bilayer BaAs2F12 was studied in ML-r2SCAN+rVV10 (remark: this method failed a lab check), where its work of separation W_sep equals 0.232 J/m². Ge on S's site in Be2GeS4 in Pnma was studied in ML-r2SCAN with HSE06 band edges (remark: further charges may be stable), where its (0/+1) defect level above the top of the valence band equals 1.61 eV. Within ML-r2SCAN+U, with HSE06's ε∞, Mg30NiFeO32 in P4/mmm is found to have a static dielectric constant κ of 9.7. Mo on V's site in BaVS3 in Cmc21 (in the growth that favours it most) was studied in ML-r2SCAN+rVV10 with HSE06 band edges (remark: further charges may be stable), where its formation energy with the Fermi level at midgap equals 0.42 eV. Within ML-DFT (r2SCAN), the (100) facet of K2BaPb4 in C2/c is found to have a surface energy per unit area of 0.28 J/m². Within ML-RPBE, the (001) facet of Sc31Ge29O in P1 is found to have a ΔE_OH* (RPBE) of -1.20 eV. KTbPdO3 in C2/m (evaluated at temperature T = 300 K) was studied in ML-DFT (r2SCAN), where its lattice thermal conductivity without isotope scattering equals 4.2 W/(m·K). amorphous Y48Al37Hf15 oxide was studied in ML-r2SCAN+rVV10 (remark: a learned potential made the glass), where its dens. equals 5.29 g cm⁻³. In2SnS in I-42d was studied in ML-r2SCAN and r2SCAN+rVV10, where its optical permittivity ε_opt equals 14.1. Within ML-DFT (r2SCAN), amorphous SiO2/HfO2 with a mixed-oxide dipole layer (75% Pm, 25% Be) (remark: a learned potential made the glass; this method failed a lab check; the HfO2 is largely crystalline) is found to have a threshold voltage shift of -0.442 V. Within ML-DFT (LDA), the (110) facet of AuCd2 in Fm-3m is found to have a work function Φ of 4.51 eV. Within ML-r2SCAN+U and HSE06, BaY3In2CuO9 in C2 is found to have a static dielectric constant κ of 17.1. The (0001) surface of HgAsP in P3m1 was studied in ML-DFT (r2SCAN), where its ionisation energy equals 5.13 eV. Within ML-DFT (r2SCAN), amorphous Al19.9Hf13.2Zr6.8O40.9N19.2 (remark: a learned potential made the glass) is found to have a static dielectric constant ε0 of 16.7. amorphous Hf51Y23Al13Ba13 oxynitride with 20% N was studied in ML-DFT (r2SCAN) (remark: a learned potential made the glass), where its static dielectric constant ε0 equals 17.7. V3Sb on In2AsP(001) was studied in ML-DFT (r2SCAN), where its interfacial energy per unit area (γ_int) equals 0.47 J/m². Ba3Y2Ga4 in I4cm was studied in ML-DFT (r2SCAN), where its bare plasma frequency ωpl equals 1.97 eV. Within ML-r2SCAN+rVV10, the antimony trioxide (100) (valentinite structure)/silver(111) interface (remark: this method failed a lab check) is found to have a W_sep of 0.36 J/m². Within ML-HSE06 on a learned potential's paths, Ba vacancy (V_Ba) diffusion in Ba2Sn in Fm-3m (ion charge: 2, path: the easiest) is found to have a migration barrier of 0.48 eV. Within ML-r2SCAN+rVV10 with HSE06 band edges, a film of platinum dioxide (010) [Pnnm] on Ca4Bi2O(001) [I4/mmm] is found to have a valence-band edge of the film above that of the substrate of -1.29 eV. Sr0.5Pb0.5Sn0.75Ti0.25O3/PbSnO3 on Sr0.5Pb0.5ZrO3(001) was studied in an ML model of a dielectric-dependent hybrid+SOC (remark: this method failed a lab check), where its valence-band edge of the first layer above that of the second layer equals 0.02 eV. Within ML-r2SCAN+rVV10 with HSE06 band edges, a substitutional Li impurity at the Hg site (Li_Hg) in Cu2HgSiTe2Se2 in C2 (at the allowed chemical potentials that minimize its formation energy) (remark: further charges may be stable) is found to have a formation energy with the Fermi level at midgap of 0.13 eV. Within ML-DFT (r2SCAN), Mn5Co3 in Cmmm is found to have a shear modulus G of 102 GPa. Within ML-DFT (r2SCAN), Ca6Ga2O in P21/c is found to have an αV/3 at 300 K of 17.1 ppm/°C. Mg2OsCu3 in R-3m was studied in ML-DFT (r2SCAN), where its ΔEf equals 0.00 eV atom⁻¹. A neutral Zn monovacancy (V_Zn) in Zn8Rh4B in Fd-3m (at the Zn-rich extreme) was studied in ML-DFT (r2SCAN), where its formation energy E_f equals 1.25 eV. CaDy2O4 in Pnma was studied in ML-DFT (r2SCAN) (remark: without LO-TO splitting), where its highest Γ-point phonon frequency equals 645 1/cm. Au vacancy (V_Au) diffusion in Zn4Au11 in P-1 (path: the easiest) was studied in ML-r2SCAN on a learned potential's paths, where its migration barrier equals 0.51 eV. Within ML-DFT (r2SCAN), Zr3Sc4In6Ga4 in P21/c is found to have a ΔEf of -0.55 eV atom⁻¹. a film of nickel monosilicide (111) [Pnma] on iridium(111) [Fm-3m] was studied in ML-r2SCAN+rVV10 (remark: this method failed a lab check), where its W_sep equals 4.47 J/m². Li4Nd3Ge4 in Immm was studied in ML-DFT (r2SCAN) (remark: 4f levels left out), where its predicted E_gap equals 0.00 eV. Within ML-DFT (r2SCAN), Ir/Ru site exchange in Sc4RuIr2Sn in R-3m (charge: 0) is found to have a defect formation energy E_form of a closely spaced antisite pair of -0.21 eV.